Surrogate-model predictions

When Ag at the Hf position complexed with Li in an interstitial position in baddeleyite-type hafnium dioxide is calculated with ML-HSE, the E_bind for Ag_Hf^{+} + Li_i^{+} -> (Ag_Hf–Li_i)^{2+} (isolated defects minus complex) is 0.2 eV.